Machine-learning estimates, not calculations

{"formula": "W(110) (Im3̄m) on top of tetragonal YSi₂(001)", "xc": "ML-estimated r2SCAN+rVV10", "ideal work of separation [J m-2]": 3.9}
{"formula": "I-42m Cu2CdSiTe4(001) on I4mm BaSrTi2O6(110) [perovskite (100)]", "xc": "ML-estimated r2SCAN+rVV10", "ideal work of separation [J m-2]": 0.6}
{"formula": "hexagonal CdSe(0001)A on top of trigonal CaZn₂As₂(101̄1)", "xc": "ML-estimated r2SCAN+rVV10", "ideal work of separation [J m-2]": 0.6}
{"formula": "orthorhombic PdF₄(010) on top of orthorhombic Bi₂TeO₆(110)", "xc": "ML-estimated r2SCAN+rVV10", "ideal work of separation [J m-2]": 1.5}
{"formula": "cubic FeNi₃(100) on top of tetragonal MoO₂(001)", "xc": "ML-estimated r2SCAN+rVV10", "ideal work of separation [J m-2]": 3.1}
{"formula": "cubic BN(100) on top of cubic K₃AuO(100)", "xc": "ML-estimated r2SCAN+rVV10", "ideal work of separation [J m-2]": 1.4}
{"formula": "cubic TbTe(100) on top of cubic CdS(100)", "xc": "ML-estimated r2SCAN+rVV10", "remark": "this method failed a lab check: work of separation", "ideal work of separation [J m-2]": 1.1}
{"formula": "Pca21 ZrO2(100) on P21/m PbTi3O7(001)", "xc": "ML-estimated r2SCAN+rVV10", "ideal work of separation [J m-2]": 1.6}
{"formula": "tetragonal MnIr(110) on top of TiSi₂(010) (Cmcm)", "xc": "ML-estimated r2SCAN+rVV10", "ideal work of separation [J m-2]": 4.2}
{"formula": "Pnma SrCaGe(100) on P-3m1 BaMg2Sb2(10-11)", "xc": "ML-estimated r2SCAN+rVV10", "ideal work of separation [J m-2]": 0.9}
{"formula": "hexagonal MoN(101̄0) on top of hexagonal MnBi(101̄0)", "xc": "ML-estimated r2SCAN+rVV10", "ideal work of separation [J m-2]": 1.7}
{"formula": "tetragonal Cu₂ZnSnSe₄(001) on top of tetragonal K₂MgH₄(001)", "xc": "ML-estimated r2SCAN+rVV10", "ideal work of separation [J m-2]": 0.9}
{"formula": "hexagonal Ti₅Si₃(101̄0) on top of cubic NaBr(110)", "xc": "ML-estimated r2SCAN+rVV10", "remark": "this method failed a lab check: work of separation", "ideal work of separation [J m-2]": 0.9}
{"formula": "orthorhombic InS(010) on top of cubic GeTe(110)", "xc": "ML-estimated r2SCAN+rVV10", "ideal work of separation [J m-2]": 0.3}
{"formula": "cubic Ir₃Ge₇(100) on top of tetragonal InGaSb₂(001) [zincblende (100)]", "xc": "ML-estimated r2SCAN+rVV10", "remark": "this method failed a lab check: work of separation", "ideal work of separation [J m-2]": 1.5}
{"formula": "tetragonal MnIr(112) on top of trigonal Pr₂O₂Se(0001)", "xc": "ML-estimated r2SCAN+rVV10", "remark": "this method failed a lab check: work of separation", "ideal work of separation [J m-2]": 1.7}
{"formula": "cubic HoTl(111) on top of cubic SnTe(111)", "xc": "ML-estimated r2SCAN+rVV10", "remark": "this method failed a lab check: work of separation", "ideal work of separation [J m-2]": 1.9}
{"formula": "hexagonal Zr₅Al₃C(0001) on top of cubic LaH₂(111)", "xc": "ML-estimated r2SCAN+rVV10", "ideal work of separation [J m-2]": 2}
{"formula": "Fm-3m SnTe(110) on P42/mnm SnO2(100)", "xc": "ML-estimated r2SCAN+rVV10", "ideal work of separation [J m-2]": 0.4}
{"formula": "K(110) on Bi2O3(−101) (bismite structure)", "xc": "ML-estimated r2SCAN+rVV10", "remark": "this method failed a lab check: a work of adhesion's change between two substrates", "ideal work of separation [J m-2]": 0.7}
{"formula": "hexagonal Ti₂AlN(0001) on top of tetragonal ZrO₂(001)", "xc": "ML-estimated r2SCAN+rVV10", "remark": "this method failed a lab check: work of separation", "ideal work of separation [J m-2]": 3.3}
{"formula": "P-62m SrP(10-10) on Pm-3m CsAu(110)", "xc": "ML-estimated r2SCAN+rVV10", "ideal work of separation [J m-2]": 0.7}
{"formula": "Pd(001)/CaCO₃(101̄4)", "xc": "ML-estimated r2SCAN+rVV10", "remark": "this method failed a lab check: a work of adhesion's change between two substrates", "ideal work of separation [J m-2]": 0.8}
{"formula": "cubic V₃Ge(100) on top of trigonal BaMg₂Bi₂(101̄1)", "xc": "ML-estimated r2SCAN+rVV10", "remark": "this method failed a lab check: work of separation", "ideal work of separation [J m-2]": 1.4}
{"formula": "hexagonal Dy(101̄0) on top of cubic RuAl(110)", "xc": "ML-estimated r2SCAN+rVV10", "ideal work of separation [J m-2]": 3.4}
{"formula": "Fm-3m Au(111) on Fm-3m LaS(100)", "xc": "ML-estimated r2SCAN+rVV10", "ideal work of separation [J m-2]": 1.9}
{"formula": "hexagonal Zr₃Al₃C₅(0001) on top of cubic LaS(100)", "xc": "ML-estimated r2SCAN+rVV10", "ideal work of separation [J m-2]": 1.6}
{"formula": "Pm-3m ZrIr3(111) on P63/mmc MoS2(0001)", "xc": "ML-estimated r2SCAN+rVV10", "remark": "this method failed a lab check: work of separation", "ideal work of separation [J m-2]": 1.9}
{"formula": "P-6m2 MoP(10-11) on I41/amd Sn(110)", "xc": "ML-estimated r2SCAN+rVV10", "ideal work of separation [J m-2]": 2.7}
{"formula": "cubic LiF(100) on top of tetragonal AlInP₂(100) [zincblende (110)]", "xc": "ML-estimated r2SCAN+rVV10", "ideal work of separation [J m-2]": 0.3}
{"formula": "CoAl(110)/WB(112)", "xc": "ML-estimated r2SCAN+rVV10", "remark": "this method has passed no lab check, and failed one on pairs that react", "ideal work of separation [J m-2]": 3.9}
{"formula": "hexagonal NbGe₂(101̄0) on top of rhombohedral AgInO₂(011̄2)", "xc": "ML-estimated r2SCAN+rVV10", "remark": "this method failed a lab check: work of separation", "ideal work of separation [J m-2]": 1.9}